# Learned estimates of DFT results for known or invented materials (not calculations)

## Au5Bi2Sb2 [C2/m, No. 12]
ML-r2SCAN+rVV10 results
largest principal plasma frequency: 5.6 eV

## Ti3Sn2In4 [C2/m, No. 12]
ML-r2SCAN results
largest principal plasma frequency: 3.1 eV

## Y4ScRh5 [P4/mmm, No. 123]
ML-r2SCAN results
largest principal plasma frequency: 4.7 eV

## RuRh2NiGe4 [R-3m, No. 166]
ML-r2SCAN results
largest principal plasma frequency: 4.7 eV

## AuIr2Ga9 [R3, No. 146]
ML-r2SCAN results
largest principal plasma frequency: 3.3 eV

## Ca3La6Zn2Cu2Ni8 [Fmm2, No. 42]
ML-r2SCAN results
largest principal plasma frequency: 2.7 eV

## ZrCu7Si2Au3 [P-62m]
ML-r2SCAN results
largest principal plasma frequency: 4.7 eV

## Sc2Rh3AgAs4 [P-4m2]
ML-r2SCAN results
largest principal plasma frequency: 3.9 eV

## BaPt4Zn2 [P4_2/mnm, No. 136]
ML-r2SCAN results
largest principal plasma frequency: 4.5 eV

## Ba2Au4SrSn [R-3m, No. 166]
ML-r2SCAN results
largest principal plasma frequency: 3.4 eV

## BaFe2Al9 [P6/mmm, No. 191]
ML-r2SCAN results
largest principal plasma frequency: 3.0 eV

## CaIrTe [P-62m, No. 189]
ML-r2SCAN results
largest principal plasma frequency: 4.7 eV

## CoNi2In3 [Cmmm]
ML-r2SCAN results
largest principal plasma frequency: 4.8 eV

## Y3Zn3RhPt2 [P-62m, No. 189]
ML-r2SCAN results
largest principal plasma frequency: 4.2 eV

## Pd9AgBi2 [Pmma]
ML-r2SCAN results
largest principal plasma frequency: 3.1 eV

## La3Zn2In7 [Cmmm, No. 65]
ML-r2SCAN results
largest principal plasma frequency: 4.0 eV